Estimated by a model fitted to DFT

ML-predicted HSE06 predicts that Ga on As's site next to Sc on Ga's site in zinc-blende GaAs (F-43m) has an association energy (positive if bound) for neutral pair from neutral constituents of 0.32 eV. estimated HSE06 predicts that O at an interstitial site adjacent to Ni at an interstitial site in 4H-silicon carbide (P63mc) has an association energy (positive if bound) for Ni_i (q = 0) + O_i (q = -2) ⇌ (Ni_i–O_i) (q = -2) of 0.71 eV.